Estimates for ideal, clean interfaces

1. fcc Co(110)/triclinic HfZrO4(001) [baddeleyite (001)]: ML-estimated r2SCAN+rVV10 (remark: this method failed a lab check: work of separation) W_sep 1.64 J/m2
2. Mg-terminated KMgF3(001) (cubic perovskite type)–Cu(001) interface: ML-estimated r2SCAN+rVV10 (remark: this method failed a lab check: a work of adhesion's change between two substrates) W_sep 0.5 J/m2
3. Pm-3n Nb3Sn(100) on F-43m AlP(110): ML-estimated r2SCAN+rVV10 (remark: this method failed a lab check: work of separation) W_sep 2.2 J/m2
4. C40 NbGe2(10-10)/orthorhombic Ba2ZnAs2(010): ML-estimated r2SCAN+rVV10 (remark: this method failed a lab check: work of separation) W_sep 1.29 J/m2
5. tetragonal Cu2ZnGeS4(110)/cubic PbSe(100): ML-estimated r2SCAN+rVV10 W_sep 0.39 J/m2
6. cubic BaMoO3(111)/hexagonal WC(10-10): ML-estimated r2SCAN+rVV10 W_sep 3.93 J/m2
7. orthorhombic GeSe(001)/tetragonal CaMoO4(001): ML-estimated r2SCAN+rVV10 W_sep 0.28 J/m2
8. Fm-3m TiC(100) on Cmc21 MoP2(021): ML-estimated r2SCAN+rVV10 W_sep 1.77 J/m2